a PbZrO₃(100)/ZnGa₂O₄(110) junction was studied in ML-r2SCAN+rVV10 with HSE06 band edges, where its CBO (PbZrO₃ relative to ZnGa₂O₄) equals 1.20 eV. Cu₃NbSe₂S₂ (space group Cmm2, no. 35) was studied in ML-r2SCAN shifted to the HSE06 gap, where its index of refraction for c-polarized light (589 nm) equals 2.87. Within ML-r²SCAN, TiNi₉As₂ (space group P4/mmm, no. 123) is found to have a ρ × λ (worst axis) of 34.6 ×10⁻¹⁶ Ω m². Ti₄In₂O₁₁ (space group C2/c, no. 15) was studied in ML-r²SCAN, where its cohesive energy per atom equals 6.08 eV per atom. As vacancy in Ca3AlAs3 (space group Cmce) was studied in ML-r2SCAN with HSE06 band edges (remark: further charges may be stable), where its (0/-) charge transition level below the CBM equals 0.01 eV. Within ML-r²SCAN, Ba₄ZrTi₃O₁₂ (space group I4mm, no. 107) is found to have a reflectance R (hν < Eg) of 0.154. YSeCl (space group P6₃mc, no. 186) (at 300 kelvin) was studied in ML-r2SCAN+rVV10, where its lattice contribution to the thermal diffusivity equals 3.39 mm²/s. Within ML-r2SCAN+rVV10, amorphous (Nb₀.₆₁Ta₀.₃₉)₂O₅ (remark: a learned potential made the glass) is found to have a mean cation coordination number of 5.57.